CuFeCr4S8 in F-43m, Sb on Cr's site / ML-DFT-HSE06 (remark: further charges may be stable) / trap depth E$_{c}$ − E$_{t}$ (+1/0) 0.41 eV
Ag2In2SeS3 in C2, P on Se's site / ML-DFT-HSE06 (remark: further charges may be stable) / trap depth E$_{c}$ − E$_{t}$ (+1/0) 1.36 eV
potassium cobalt zirconium sulfide (KCoZrS$_{3}$) in #11, S-site F ($\mathrm{F_{S}}$) / ML-DFT-HSE06 (remark: further charges may be stable) / trap depth E$_{c}$ − E$_{t}$ (+1/0) 0.21 eV
magnesium vanadium oxide (Mg$_{2}$V$_{2}$O$_{7}$) in #2, Mg-site Sc ($\mathrm{Sc_{Mg}}$) / ML-r2SCAN with HSE06 band edges (remark: further charges may be stable) / trap depth E$_{c}$ − E$_{t}$ (+1/0) 1.33 eV
cadmium telluride (CdTe) in #216, Te-site I ($\mathrm{I_{Te}}$) / ML-r2SCAN+rVV10 with HSE06 band edges (remark: further charges may be stable) / trap depth E$_{c}$ − E$_{t}$ (+1/0) 0.00 eV
lanthanum gallium nitride (LaGa$_{3}$N$_{4}$) in #8, Ga antisite on the La site ($\mathrm{Ga_{La}}$) / ML-DD-RSH-CAM (remark: further charges may be stable) / trap depth E$_{c}$ − E$_{t}$ (+1/0) 2.07 eV
Si$_{3}$N$_{4}$ in #227, vacant Si site ($\mathrm{Va_{Si}}$) / ML-r2SCAN with HSE06 band edges (remark: further charges may be stable) / trap depth E$_{c}$ − E$_{t}$ (+1/0) 3.35 eV
potassium telluride (K$_{2}$Te) in #225, Te-site Mn ($\mathrm{Mn_{Te}}$) / ML-r2SCAN+rVV10 with HSE06 band edges (remark: further charges may be stable) / trap depth E$_{c}$ − E$_{t}$ (+1/0) 1.71 eV
Cu$_{2}$CdGeTeSe$_{3}$ in #8, Cu-site Mg ($\mathrm{Mg_{Cu}}$) / ML-r2SCAN+rVV10 with HSE06 band edges (remark: further charges may be stable) / trap depth E$_{c}$ − E$_{t}$ (+1/0) 0.00 eV
BaAgAsO$_{4}$ in #63, O-site Cl ($\mathrm{Cl_{O}}$) / ML-DD-RSH-CAM (remark: further charges may be stable) / trap depth E$_{c}$ − E$_{t}$ (+1/0) 1.57 eV
GaTeI in #58, vacant I site ($\mathrm{Va_{I}}$) / ML-DFT-HSE06 (remark: further charges may be stable) / trap depth E$_{c}$ − E$_{t}$ (+1/0) 1.30 eV
gold aluminum telluride (AuAlTe$_{2}$) in #72, Al-site Zr ($\mathrm{Zr_{Al}}$) / ML-DD-RSH-CAM (remark: further charges may be stable) / trap depth E$_{c}$ − E$_{t}$ (+1/0) 0.47 eV
ordered BeGeAs$_{1.5}$P$_{0.5}$ in #5, Ge-site Sb ($\mathrm{Sb_{Ge}}$) / ML-DD-RSH-CAM (remark: further charges may be stable) / trap depth E$_{c}$ − E$_{t}$ (+1/0) 0.11 eV
WO3 in Pnma, Ni on W's site / ML-r2SCAN+rVV10 with HSE06 band edges (remark: further charges may be stable) / trap depth E$_{c}$ − E$_{t}$ (+1/0) 2.00 eV
calcium hafnium nitride (CaHfN$_{2}$) in #141, N-site O ($\mathrm{O_{N}}$) / ML-DFT-HSE06 (remark: further charges may be stable) / trap depth E$_{c}$ − E$_{t}$ (+1/0) 0.00 eV
CaHIO in #7, O-site Cl ($\mathrm{Cl_{O}}$) / ML-DFT-HSE06 (remark: further charges may be stable) / trap depth E$_{c}$ − E$_{t}$ (+1/0) 2.15 eV
Fe2GeTe3 in Cc, interstitial Ge / ML-DFT-HSE06 (remark: further charges may be stable) / trap depth E$_{c}$ − E$_{t}$ (+1/0) 0.55 eV
manganese scandium oxide (MnSc$_{3}$O$_{7}$) in #4, Sc-site Nb ($\mathrm{Nb_{Sc}}$) / ML-r2SCAN with HSE06 band edges (remark: further charges may be stable) / trap depth E$_{c}$ − E$_{t}$ (+1/0) 0.30 eV
VOF$_{3}$ in #14, H interstitial defect ($\mathrm{H_{i}}$) / ML-DD-RSH-CAM (remark: further charges may be stable) / trap depth E$_{c}$ − E$_{t}$ (+1/0) 2.87 eV
α-Bi$_{2}$Mo$_{3}$O$_{12}$, O-site P ($\mathrm{P_{O}}$) / ML-DFT-HSE06 (remark: further charges may be stable) / trap depth E$_{c}$ − E$_{t}$ (+1/0) 1.06 eV
B in Cmce, interstitial K / ML-DFT-HSE06 (remark: further charges may be stable) / trap depth E$_{c}$ − E$_{t}$ (+1/0) 0.40 eV
barium zinc nitride (Ba$_{2}$ZnN$_{2}$) in #139, Ba-site La ($\mathrm{La_{Ba}}$) / ML-DFT-HSE06 (remark: further charges may be stable) / trap depth E$_{c}$ − E$_{t}$ (+1/0) 0.00 eV
MgBeSn2As4 in I-4, Eu on Sn's site / ML-r2SCAN+rVV10 with HSE06 band edges (remark: further charges may be stable) / trap depth E$_{c}$ − E$_{t}$ (+1/0) 1.14 eV
Mg$_{3}$Te$_{2}$O in #9, Te antisite on the Mg site ($\mathrm{Te_{Mg}}$) / ML-r2SCAN+rVV10 with HSE06 band edges (remark: further charges may be stable) / trap depth E$_{c}$ − E$_{t}$ (+1/0) 1.87 eV